Estimated by a model fitted to DFT

1. γ-Sr2GeSe4(010) on rhombohedral RbTmO2(10-14): ML-r²SCAN+rVV10 work of separation 0.64 J/m²
2. Im-3m Na(100) on I41md NbP(001): ML-r²SCAN+rVV10 work of separation 1.29 J/m²